| Crystal | Symmetry | Method | E_onset (direct absorption, α = 1/μm) [eV] |
|---|---|---|---|
| TiC2O6 | C2/c | ML-r²SCAN shifted to the HSE06 gap | 4.0 |
| rhombohedral Sc6WN8 | R3m | ML-r²SCAN shifted to the HSE06 gap | 2.1 |
| MgZrSnO4 | P-1 | ML-r²SCAN+U shifted to the HSE06 gap | 3.4 |
| rhombohedral Na3LiZr3S8 | R-3m | ML-r²SCAN shifted to the HSE06 gap | 2.4 |